A fitted model's guesses for possibly hypothetical materials:

ML-r2SCAN with HSE06 band edges gives substitutional fluorine on the oxygen site (F_O) in α-bismuth tetratitanate (defect formation energy minimized over growth conditions) (remark: further charges may be stable) a formation energy ΔEf with the Fermi level at the center of the bandgap of -0.57 eV. ML-r2SCAN with HSE06 band edges gives Dy vacancy in DyBO3 (space group P-1) (in the growth that favours it most) (remark: further charges may be stable) a formation energy ΔEf with the Fermi level at the center of the bandgap of 0.86 eV.